Neural-network predictions for possibly hypothetical materials (not calculations)

Formula	Symmetry	Case	Method	Remark	Transition level above valence band (+1/0) [eV]
Zr3SiO8	I-42m	Nb on Zr's site	ML-DD-RSH-CAM	further charges may be stable	4.19
Ag3NbS4	P-43m	F on S's site	ML-HSE06	further charges may be stable	1.42
Cu2HfTe3	C2/m	F on Te's site	ML-HSE06	further charges may be stable	0.51
trigonal PbCrIO6	P312, no. 149	lead-site vacancy (V_Pb)	ML-HSE06	further charges may be stable	0.54